| Formula | Symmetry | Theory | Mean imaginary dielectric constant ε₂ due to interband transitions at wavelengths of 800 to 2500 nm |
|---|---|---|---|
| Ir2BeBiSe4 | I-42m | ML-DFT-r2SCAN | 12.2 |
| SrMg6Ga4 | P-6m2 | ML-DFT-r2SCAN | 43.3 |
| LaAu2As | Amm2 | ML-r2SCAN+rVV10 | 19.3 |
| YCuAlP | Pmmn | ML-r2SCAN+rVV10 | 20.4 |
| Mg3Zr2Ga4FeRu | P-6m2 | ML-DFT-r2SCAN | 40.1 |
| Cs2La4Te5 | P-3m1 | ML-r2SCAN+rVV10 | 8.6 |
| SrNdNi8Al2 | P6/mmm | ML-DFT-r2SCAN | 47.6 |
| Mn3Ni12Sb | P4/mmm | ML-DFT-r2SCAN | 41.0 |
| Ni3Si | C2/m | ML-DFT-r2SCAN | 50.1 |
| Sr7Zr8Sc4Ag7Ir5Pd7 | F-43m | ML-DFT-r2SCAN | 37.1 |
| CaBi4Cu4 | C2/m | ML-DFT-r2SCAN | 35.9 |
| Ca4Ta4Ir3Pd | P4/nmm | ML-DFT-r2SCAN | 23.4 |
| Sc2CoGa | Fm-3m | ML-DFT-r2SCAN | 25.2 |
| La10Mg6Sb4Pd7 | P-43m | ML-DFT-r2SCAN | 30.1 |
| NbOsRhZn | F-43m | ML-DFT-r2SCAN | 34.0 |
| SrIrCuZn | R3m | ML-DFT-r2SCAN | 22.0 |
| Ca3Zn3In8 | Immm | ML-DFT-r2SCAN | 49.2 |
| Ti3PtTe3 | Cmmm | ML-DFT-r2SCAN | 21.8 |
| Ti6Nb6V5Si | P3 | ML-DFT-r2SCAN | 60.5 |
| Ca4Mn3IrPd3 | P4mm | ML-DFT-r2SCAN | 36.4 |
| Ca2Pt5Ge3 | Pnma | ML-DFT-r2SCAN | 39.6 |
| Hf12Be3Sb2C7 | Fd-3m | ML-DFT-r2SCAN | 33.9 |
| Cu4GaP | Cmcm | ML-DFT-r2SCAN | 38.9 |
| Mg4VRh5 | P4/mmm | ML-DFT-r2SCAN | 41.3 |
| Ti2Pd9Ag | P4/mmm | ML-DFT-r2SCAN | 35.8 |
| BeBiO | P3m1 | ML-r2SCAN+rVV10 | 3.8 |
| Hf2OsAl3 | P6_3/mmc | ML-DFT-r2SCAN | 32.0 |
| GdPa2O6 | Immm | ML-DFT-r2SCAN | 2.1 |
| Ta2Nb3C4 | C2/m | ML-DFT-r2SCAN | 36.6 |
| Y3Ni2Pd | P4/mmm | ML-DFT-r2SCAN | 14.3 |
| ZnCe6S8 | P-3 | ML-DFT-r2SCAN | 9.7 |
| Au2Fe3Ge | P-3m1 | ML-DFT-r2SCAN | 37.2 |